Machine-learning estimates, not calculations

cubic FeNi3(111) deposited on hexagonal Zr(0001) | estimated r2SCAN+rVV10 | ideal work of separation (W_sep): 4.58 J m-2